# ML estimates (not calculations)

With an ML model of a dielectric-dependent hybrid + spin-orbit coupling, we obtain for AgTaO3/PbTiO3 on Sr0.5Pb0.5Hf0.75Ge0.25O3(001) (remark: this method failed a lab check) a VBM of AgTaO3 relative to PbTiO3 of -0.5 eV.